Predictions of a model fitted to DFT for possibly hypothetical materials:

a-Si18.6Ti8.6Zr7.3O58.3N7.2 by an ML model of a learned potential -> volumetric mass density 3.3 g/cc
a-Si28Sc5.7Ta2.2O52.6N11.5 by an ML model of a learned potential -> volumetric mass density 2.9 g/cc
a-Si17.7Ta14.5O60.4N7.5 by an ML model of a learned potential -> volumetric mass density 4.5 g/cc
amorphous germanium-silicon-arsenic-sulfur (9 at.% Ge, 7 at.% Si, 25 at.% As and 59 at.% S) by an ML model of a learned potential -> volumetric mass density 2.6 g/cc
amorphous Si24Te76 by an ML model of a learned potential -> volumetric mass density 4.6 g/cc
amorphous As17S60Se23 by an ML model of a learned potential -> volumetric mass density 2.9 g/cc
a-Si28Sr13.2O38.2N20.6 by an ML model of a learned potential -> volumetric mass density 3.3 g/cc
amorphous germanium-silicon-selenium (34 at.% Ge, 8 at.% Si and 58 at.% Se) by an ML model of a learned potential -> volumetric mass density 4.2 g/cc
a-Si32.2Sr4.8O50.4N12.6 by an ML model of a learned potential -> volumetric mass density 2.7 g/cc
amorphous silicon-antimony-selenium-sulfur (25 at.% Si, 22 at.% Sb, 42 at.% Se and 11 at.% S) by an ML model of a learned potential -> volumetric mass density 3.7 g/cc
amorphous Si67Ta25Ti8 oxide by an ML model of a learned potential -> volumetric mass density 3.4 g/cc
amorphous Si79Al21 oxynitride with 22% N by an ML model of a learned potential -> volumetric mass density 2.5 g/cc
amorphous As41Se14S45 by an ML model of a learned potential -> volumetric mass density 3.3 g/cc
a-Si24.7Mg8.8Sc3.3O63.2 by an ML model of a learned potential -> volumetric mass density 2.5 g/cc
amorphous germanium-silicon-antimony (44 at.% Ge, 46 at.% Si and 10 at.% Sb) by an ML model of a learned potential -> volumetric mass density 4.4 g/cc
amorphous gallium-arsenic-tellurium-sulfur (6 at.% Ga, 22 at.% As, 27 at.% Te and 45 at.% S) by an ML model of a learned potential -> volumetric mass density 4.0 g/cc
a-Si25.2Mg14.3Ti2.5O34.8N23.2 by an ML model of a learned potential -> volumetric mass density 2.8 g/cc
amorphous germanium-arsenic-tellurium-selenium (20 at.% Ge, 17 at.% As, 13 at.% Te and 50 at.% Se) by an ML model of a learned potential -> volumetric mass density 4.3 g/cc
amorphous Si60Al27Y13 oxynitride with 36% N by an ML model of a learned potential -> volumetric mass density 3.1 g/cc
amorphous As48Al30Mg22 oxide by an ML model of a learned potential -> volumetric mass density 3.4 g/cc
amorphous Al65La35 oxide by an ML model of a learned potential -> volumetric mass density 4.3 g/cc
a-Si31.9Sr5.6O48.7N13.7 by an ML model of a learned potential -> volumetric mass density 2.8 g/cc
a-Sc27.7Si8.3Ti1.9O62 by an ML model of a learned potential -> volumetric mass density 3.5 g/cc
amorphous gallium-germanium-silicon-arsenic (39 at.% Ga, 11 at.% Ge, 33 at.% Si and 17 at.% As) by an ML model of a learned potential -> volumetric mass density 4.4 g/cc
amorphous gallium-sulfur (29 at.% Ga and 71 at.% S) by an ML model of a learned potential -> volumetric mass density 2.8 g/cc
amorphous Ge9Si21Te70 by an ML model of a learned potential -> volumetric mass density 4.6 g/cc
a-Si20.3Y13.7Sr7.5O38N20.5 by an ML model of a learned potential -> volumetric mass density 4.0 g/cc
amorphous silicon-sulfur (6 at.% Si and 94 at.% S) by an ML model of a learned potential -> volumetric mass density 1.9 g/cc
a-Si16.9Mg9.4Y7.2Ti4.1O62.3 by an ML model of a learned potential -> volumetric mass density 3.2 g/cc
amorphous Se20As20S60 by an ML model of a learned potential -> volumetric mass density 2.9 g/cc
a-Si18.8La17.4O63.8 by an ML model of a learned potential -> volumetric mass density 4.5 g/cc
amorphous Ge27As46Ga27 by an ML model of a learned potential -> volumetric mass density 4.8 g/cc